# Predictions of a model fitted to DFT for real and hypothetical materials (not first-principles results)

[ML-DFT-r2SCAN] (010)-oriented Ti2Mn3Si4 surface in Cmce: work function = 4.37 eV
[ML-DFT-PBEsol] LiMgCuFe in F-43m, (110) surface: work function = 3.61 eV
[ML-DFT-r2SCAN] (311)-oriented Sc2ZrCo surface in Fm-3m: work function = 3.21 eV
[ML-DFT-r2SCAN] (100)-oriented MgHf6Zr surface in Amm2: work function = 3.72 eV
[ML-DFT-r2SCAN] (114)-oriented BaAg5In surface in I-4m2: work function = 3.39 eV
[ML-DFT-r2SCAN] Nb12Sn3Sb in Fm-3, (211) surface: work function = 3.89 eV
[ML-DFT-r2SCAN] (10-11)-oriented Y21Sc3In40 surface in P-6m2: work function = 3.79 eV
[ML-DFT-r2SCAN] AuNi2Pt in Cmcm, (010) surface: work function = 5.09 eV
[ML-r²SCAN+rVV10] (0001)-oriented LaGa3C3 surface in P63/mmc: work function = 2.13 eV
[ML-DFT-r2SCAN] Sc3NiAl3Si2 in P-62m, (10-10) surface: work function = 3.32 eV
[ML-r²SCAN+rVV10] NbPtZn in Immm, (150) surface: work function = 4.56 eV
[ML-DFT-r2SCAN] FeCoBe6 in Fm-3m, (111) surface: work function = 4.91 eV
[ML-r²SCAN+rVV10] (011)-oriented Ta2V3B6 surface in Cmmm: work function = 4.55 eV
[ML-DFT-r2SCAN] (103)-oriented CeNi2Sn2 surface in P4/nmm: work function = 4.02 eV
[ML-DFT-PBEsol] (102)-oriented Hf3Nb3P2 surface in P4/nmm: work function = 3.91 eV
[ML-DFT-r2SCAN] (013)-oriented NdAsSi surface in Imma: work function = 3.83 eV
[ML-r²SCAN+rVV10] (103)-oriented LaN2Al2 surface in P4/nmm: work function = 3.09 eV
[ML-DFT-r2SCAN] (130)-oriented MgSc4O6 surface in Cmcm: work function = 2.55 eV
[ML-DFT-PBEsol] (010)-oriented Mg3P surface in Cmcm: work function = 3.40 eV
[ML-DFT-r2SCAN] (010)-oriented Zn3Cr3SiNi2Te10 surface in Amm2: work function = 4.84 eV
[ML-DFT-r2SCAN] (100)-oriented Gd3ScO surface in Pm-3m: work function = 2.96 eV
[ML-DFT-r2SCAN] (10-11)-oriented Y2ScNi9 surface in R-3m: work function = 3.23 eV
[ML-DFT-r2SCAN] (001)-oriented Pd4Ni surface in I4/m: work function = 4.81 eV
[ML-DFT-PBEsol] (10-11)-oriented La3Pt2 surface in R-3: work function = 2.91 eV